# Output of a DFT surrogate for known or invented materials (not first-principles results)

Calculations on In0.1875Al0.125Ga0.6875As/In0.0625Al0.3125Ga0.625P on GaAs(001) with ML-HSE06+SOC (remark: this method failed a lab check) yield a valence band step from In0.0625Al0.3125Ga0.625P to In0.1875Al0.125Ga0.6875As of 0.5 eV.

With ML-HSE06+SOC, we obtain for the junction between GaAs and Al0.25Ga0.75As0.8125Sb0.1875, coherently strained to (001)-oriented InP (remark: this method failed a lab check) a valence band step from Al0.25Ga0.75As0.8125Sb0.1875 to GaAs of 0.0 eV.

With ML-r2SCAN+rVV10, we obtain for C16H18N2Zn (space group P-1) a CBM effective mass of 6 m₀.

With ML-r2SCAN meta-GGA, we obtain for a Ni3Mo/a-Al2O3 stack, interfacial oxygen 2 nm⁻² (remark: a learned potential made the glass) a rigid work of separation of 1.9 J/m^2.

With ML-r2SCAN+rVV10 on a learned potential's paths, we obtain for I interstitial migration in stannous iodide (space group P1) (ion charge: -1, path: the easiest) a diffusion energy barrier of 0.2 eV.

Calculations on the ZrIr3/ZnSe(001) contact with ML-r2SCAN with HSE06 band edges (remark: this method failed a lab check) yield an electron barrier height of 1.1 eV.

Calculations on VAu2Sb (space group I4/mmm) with ML-r2SCAN+rVV10 yield an E_form of -0.1 eV/atom.

With ML-r2SCAN+U and PBEsol+U, we obtain for dicobalt silicate (space group R-3m) a low-frequency dielectric constant of 10.

Calculations on Si in the Ni matrix (T = 450 K) with ML-r2SCAN meta-GGA yield an intergranular segregation free energy of -0.4 eV.

Calculations on amorphous Si31Ge34Te35 with ML-r2SCAN+rVV10 (remark: a learned potential made the glass) yield a per-atom formation energy of 0.1 eV/atom.

With ML-r2SCAN meta-GGA, we obtain for Sr2N2Te (space group I41/amd) a predicted energy gap of 1.0 eV.

With ML-r2SCAN+rVV10 with HSE06 band edges, we obtain for Fm-3m Rh(100) on P-43m Cu3TaSe4(110) (remark: this method failed a lab check) an electron barrier height of 1.2 eV.

With ML-r2SCAN+U+rVV10, we obtain for Zr2MoSiP6O24 (space group P-1) a predicted energy gap of 2.1 eV.

With ML-r2SCAN+rVV10, we obtain for a film of β-Mo2N(001) on hexagonal GaN(10-10) (remark: this method failed a lab check) a work of separation W_sep of 2.4 J/m^2.

With ML-r2SCAN meta-GGA, we obtain for Mn in the Cu matrix (T = 850 K) an intergranular segregation free energy of -0.2 eV.

Calculations on I4/mmm Ba2PbO4(001) on P63/mmc YCuO2(11-22) with ML-r2SCAN+rVV10 (remark: this method failed a lab check) yield a work of separation W_sep of 1.4 J/m^2.

With ML-r2SCAN meta-GGA, we obtain for the (40-1) surface of In4Au2Pd3 (space group C2/m) an E_vac − E_F of 4.5 eV.

Calculations on the (100) surface of AlSb (space group F-43m) (from the bulk band edges) with ML-HSE06 hybrid DFT yield an E_vac − E_VBM of 5.3 eV.

Calculations on 1L-ZrS3 in contact with Pt(111) with ML-r2SCAN+rVV10 with HSE06 band edges (remark: this method failed a lab check) yield an electron barrier height of 0.3 eV.

Calculations on 1L-GeS in contact with AuAl2(111) with ML-r2SCAN+rVV10 yield an unrelaxed W_sep of 1.2 J/m^2.

With ML-r2SCAN meta-GGA, we obtain for Cr2NpMgNa2S7 (space group P-1) a CBM effective mass of 3 m₀.

With an ML model of a dielectric-dependent hybrid+SOC, we obtain for the junction between LaLu0.5Al0.5O3 and AgTaO3, coherently strained to (001)-oriented Sr0.5Pb0.5HfO3 (remark: this method failed a lab check) a conduction band step from LaAl0.5Lu0.5O3 to AgTaO3 of -2.8 eV.

With ML-r2SCAN meta-GGA, we obtain for Ga4SrBa2Na2F20 (space group P21/c) a CBM effective mass of 0.6 m₀.

Calculations on a Tl(0001) coating on ZnO(10−10) with ML-r2SCAN+rVV10 with HSE06 band edges yield an electron barrier height of 0.0 eV.

Calculations on Rh6Ti5Sb3 (space group R3m) with ML-r2SCAN meta-GGA yield a predicted energy gap of 0.0 eV.

Calculations on the (110) surface of SnScSe3 (space group Cmc21) with ML-r2SCAN+rVV10 yield an E_vac − E_F of 5.3 eV.

Calculations on Al2BaGeS6 (space group P21) with ML-r2SCAN meta-GGA yield an ε_inf of 4.6.

Calculations on the junction between Ga0.125In0.875P and ZnTe0.1875S0.8125, coherently strained to (110)-oriented Ge with ML-HSE06+SOC (remark: this method failed a lab check) yield a conduction band step from In0.875Ga0.125P to ZnS0.8125Te0.1875 of 0.2 eV.

Calculations on Fm-3m PbTe(100) on F-43m ScPtSb(110), fit 2 with ML-r2SCAN+rVV10 (remark: this method failed a lab check) yield a work of separation W_sep of 1.0 J/m^2.

Calculations on 1L-MoSi2N4 in contact with Sn(100) with ML-r2SCAN+rVV10 with HSE06 band edges (remark: this method failed a lab check) yield an electron barrier height of 0.4 eV.

With ML-r2SCAN meta-GGA, we obtain for amorphous Sc76P10Zn14 (remark: a learned potential made the glass) a material density of 3.6 g/cc.

Calculations on the point defect Mg_Y in yttrium sesquisulfide (space group I41md) with ML-r2SCAN+rVV10 with HSE06 band edges (remark: further charges may be stable) yield an acceptor ionization energy (0/-) of 0.4 eV.